According to ML-DFT (r2SCAN), a dilute solid solution of yttrium in fcc platinum has a heat of solution with respect to the pure elemental solute of -3.8 eV.
According to ML-DFT (r2SCAN), the (100) surface of Ba2TaAlAs4 (I-4) has a surface energy γ of 0.5 J/m².
According to ML-r2SCAN on a learned potential's paths, barium vacancy (V_Ba) diffusion in BaHf2O5 (No. 5) (ion charge: 2, path: the easiest) has a migration energy barrier of 2.7 eV.
According to ML-hybrid DFT (HSE06), Ge8H20ClCrNO3 (No. 5) has an estimated energy band gap of 3.0 eV.
At the ML-DFT (r2SCAN) level, melt-quenched amorphous Ti0.5Hf0.21B0.29 (remark: a learned potential made the glass) shows an energy of formation ΔEf of -0.2 eV/atom.
At the ML-DFT (r2SCAN) level, the (001) facet of TiMn4Pt15 (No. 123) shows a surface energy γ of 2.1 J/m².
At the ML-DFT (r2SCAN) level, AlO(OH) (P21/m) (temperature: 300) shows a direction-averaged phonon thermal conductivity of the isotopically pure crystal at room temperature from the Boltzmann transport equation with r2SCAN of 29 W/(m·K).
According to ML-r2SCAN+rVV10, FeGeH3PO3·H2O (No. 4) has an estimated energy band gap of 1.4 eV.